Si4In2CZn (space group P4mm) / ML-r²SCAN / Pugh ratio (K/G) 1.81
HfSrIrIn (space group I-4m2) / ML-r²SCAN / Pugh ratio (K/G) 2.63
Ti3Ga2Cu (space group Cmmm) / ML-r²SCAN / Pugh ratio (K/G) 1.83
Ni4IrCu5 (space group P4/mmm) / ML-r²SCAN / Pugh ratio (K/G) 2.80
Ag2Sb3Ga3 (space group R32) / ML-r²SCAN / Pugh ratio (K/G) 2.62
LaPd4Ga2Ti (space group R-3m) / ML-r²SCAN / Pugh ratio (K/G) 3.87
LiCuO(SnO4) (space group Pnma) / ML-r2SCAN+U / Pugh ratio (K/G) 1.98
Ca3MnO5 (space group I4/mcm) / ML-r2SCAN+U / Pugh ratio (K/G) 1.84
ordered MgSiAs0.5P1.5 (space group C2) / ML-r²SCAN / Pugh ratio (K/G) 2.01
AgGaAl4Te8 (space group C2) / ML-r2SCAN+rVV10 / Pugh ratio (K/G) 1.83
USc4 (space group Imma) / ML-r²SCAN / Pugh ratio (K/G) 1.75
ordered Ca0.5Sr0.5ZnF4 (space group I-4) / ML-r²SCAN / Pugh ratio (K/G) 3.39
Nb4ZrIr5 (space group P4/mmm) / ML-r²SCAN / Pugh ratio (K/G) 2.69
BaIr3Al4 (space group P4/mmm) / ML-r²SCAN / Pugh ratio (K/G) 2.24
Y2ZnNiO6 (space group R-3) / ML-r2SCAN+U / Pugh ratio (K/G) 3.11
TiMo8 (space group I4/mmm) / ML-r²SCAN / Pugh ratio (K/G) 2.18
Na2TiV2S6 (space group C2/m) / ML-r²SCAN / Pugh ratio (K/G) 1.62
BaSr2SbN (space group P4/mmm) / ML-r²SCAN / Pugh ratio (K/G) 1.30
La5Ru19Sn12 (space group P-3) / ML-r²SCAN / Pugh ratio (K/G) 2.43
YAuZnGa2 (space group I-4m2) / ML-r²SCAN / Pugh ratio (K/G) 2.52
GaOBr (space group Pmmn) / ML-r2SCAN+rVV10 / Pugh ratio (K/G) 1.43
SmVO4 (space group P4/nbm) / ML-r²SCAN / Pugh ratio (K/G) 2.36
V4GeSb2O14 (space group P21/c) / ML-r2SCAN+U / Pugh ratio (K/G) 1.71
BaAu3Si (space group P4/nmm) / ML-r²SCAN / Pugh ratio (K/G) 3.13
WTc3Se2S6 (space group P3m1) / ML-r2SCAN+rVV10 / Pugh ratio (K/G) 1.47
Tm2CoMg3 (space group R-3m) / ML-r²SCAN / Pugh ratio (K/G) 1.82
ScV2Mo3B4 (space group Amm2) / ML-r²SCAN / Pugh ratio (K/G) 1.43
Ti4Mo2GaRh5 (space group Ccce) / ML-r²SCAN / Pugh ratio (K/G) 2.58
YZr2In4Sn6C (space group P3m1) / ML-r²SCAN / Pugh ratio (K/G) 1.92
Sc6AuO5 (space group C2/m) / ML-r²SCAN / Pugh ratio (K/G) 1.84
Ti3CoNi2Ga3 (space group P42/n) / ML-r²SCAN / Pugh ratio (K/G) 1.97
F3Zn2Ga (space group P-3m1) / ML-r²SCAN / Pugh ratio (K/G) 2.95